Output of a DFT surrogate for possibly hypothetical materials (not simulated directly).

cubic Fe3CrO6 [No. 206] | ML-r²SCAN+U+rVV10 | predicted VBM–CBM gap 1.8 eV
In0.3125Ga0.6875Sb/AlSb heterostructure on InAs(110) | ML-HSE06 + SOC (remark: this method failed a lab check) | VBM of In0.3125Ga0.6875Sb relative to AlSb 0.6 eV
InSe(0001) (P6_3/mmc)/hexagonal AlN(10-10) interface | ML-r²SCAN+rVV10 (remark: this method failed a lab check) | work of interfacial separation 0.4 J m-2
CuAl2 on InAlAs2(001) | ML-r²SCAN with HSE06 band edges (remark: this method failed a lab check) | n-type barrier height 0.5 eV
P30Ti70 metallic glass | ML-r²SCAN (remark: a learned potential made the glass) | ρ 4.6 g/cc
triclinic LaInAsSe4 [No. 2] | ML-r²SCAN | shear modulus 11 GPa
triclinic C13H11ClF2N2O3 [No. 2] | ML-HSE06 | predicted VBM–CBM gap 3.8 eV
a-La0.87Hf0.13O1.18N0.26 | ML-r²SCAN with HSE06's shift (remark: a learned potential made the glass; this method failed a lab check) | predicted band gap energy by the Tauc method 3.3 eV
triclinic CaGe2S3 [No. 2] | ML-r²SCAN | hole effective mass mp* 0.5 m_e
orthorhombic V2C(010)/cubic SrSe(100) | ML-r²SCAN+rVV10 with HSE06 band edges (remark: this method failed a lab check) | n-type barrier height 0.4 eV
PbHf0.25Sn0.75O3/BaZrO3 on AgNbO3(001) | an ML model of a dielectric-dependent hybrid + SOC (remark: this method failed a lab check) | VBM of PbHf0.25Sn0.75O3 relative to BaZrO3 0.9 eV
monoclinic BaLaBS4 [No. 11] | ML-r²SCAN | static k value 16
orthorhombic Zr5Al3C2 [No. 51] | ML-r²SCAN | predicted VBM–CBM gap 0.0 eV
Sn3BrF5 [P21/c] | ML-r²SCAN | electron effective mass 0.9 m_e
monoclinic C10H14CrN2NaO8 [No. 15] | ML-r²SCAN+rVV10 | electron effective mass 17 m_e
trigonal Fe6C2N [No. 162] | ML-r²SCAN | plasma frequency ωp 2.9 eV